Estimates for ideal, clean interfaces

* I4/mcm Ni2B(110) on Pnma Ca2GeO4(101): ML-r2SCAN+rVV10 (remark: this method failed a lab check: work of separation) interface separation energy 1.22 J m-2
* HgIn(10-14) [R-3m] on ScVO4(110) [I41/amd]: ML-r2SCAN+rVV10 (remark: this method failed a lab check: work of separation) interface separation energy 0.53 J m-2
* Zn2SnO4(001) [Imma] [spinel (100)] on Sr2In2O5(100) [Ima2]: ML-r2SCAN+rVV10 interface separation energy 2.63 J m-2
* ZrMo2(100) [Fd-3m] on SnO(001) [P4/nmm]: ML-r2SCAN+rVV10 (remark: this method failed a lab check: work of separation) interface separation energy 1.62 J m-2
* Cmcm Y3Ge4(001) on P6/mmm ThNi2(10-11): ML-r2SCAN+rVV10 interface separation energy 2.72 J m-2
* Fm-3m NbN(100) on I41/amd Mo2N(101): ML-r2SCAN+rVV10 interface separation energy 3.69 J m-2
* Pd3Te2(010) [Cmcm] on C(100) [Fd-3m]: ML-r2SCAN+rVV10 (remark: this method failed a lab check: work of separation) interface separation energy 2.96 J m-2
* MoN(11-20) [P63mc] on Sr2Ge(010) [Pnma]: ML-r2SCAN+rVV10 (remark: this method failed a lab check: work of separation) interface separation energy 2.25 J m-2